Output of a DFT surrogate for materials that may not exist:

crystal	space group	method	volume-normalized absorption cross section of a small nanosphere in water (400–700 nm) [μm²/μm³]
Mg3Ni2PdSn3	P-62m	ML-r²SCAN	13.0
MgIr2Cu	P4/mmm	ML-r²SCAN	16.0
ScCo7Ga16	P1	ML-r²SCAN	10.9
ZrMnFeP2	I-4m2	ML-r²SCAN	13.5
AsN2O6	Cmcm	ML-r²SCAN	3.24
Zr4GaGe	I422	ML-r²SCAN	15.1
AgSe2	Cmcm	ML-r²SCAN	18.7
Pd6Au2Ga	C2/m	ML-r²SCAN	18.9